| Crystal | Symmetry | Functional | Mean electron mass [m_e] |
|---|---|---|---|
| Rb3ScP2O8 | No. 164 | ML-r2SCAN+rVV10 | 1.7 |
| C14H11ClO2 | No. 2 | ML-r²SCAN | 7 |
| NiLa3CS7 | No. 1 | ML-r²SCAN | 6 |
| potassium bismuth strontium bromide (KBiSrBr6) | No. 149 | ML-r2SCAN+rVV10 | 1.2 |
| barium strontium calcium oxide (Ba4SrCaO8) | No. 62 | ML-r²SCAN | 1.4 |
| KRbH2Br4 | No. 97 | ML-r2SCAN+rVV10 | 0.4 |
| In2Os2SeS6 | R3 | ML-r2SCAN+rVV10 | 0.6 |
| Sr4GeTe5 | No. 79 | ML-r2SCAN+rVV10 | 0.4 |
| rubidium samarium telluride (RbSmTe2) | No. 166 | ML-r2SCAN+rVV10 | 0.5 |
| K4YNp3S8 | R-3m | ML-r2SCAN+rVV10 | 0.5 |
| barium lanthanum yttrium selenide (BaLaYSe4) | No. 11 | ML-r2SCAN+rVV10 | 0.6 |
| strontium gallium tin selenide (Sr3Ga6Sn8Se20) | No. 143 | ML-r2SCAN+rVV10 | 0.5 |
| lanthanum titanium nickel oxide (La5Ti9NiO23) | No. 62 | ML-r2SCAN+U+rVV10 | 4 |
| NbO2In5Cl6 | No. 15 | ML-r2SCAN+rVV10 | 2.5 |
| In4Li4GeTe2S8 | No. 2 | ML-r2SCAN+rVV10 | 0.4 |
| MoNi7Ta2C7O41 | No. 5 | ML-r2SCAN+U+rVV10 | 21 |